compound & theory & remark & static relative permittivity \\
\hline
amorphous As47S44Hf9 & ML-r²SCAN & a learned potential made the glass & 11.8 \\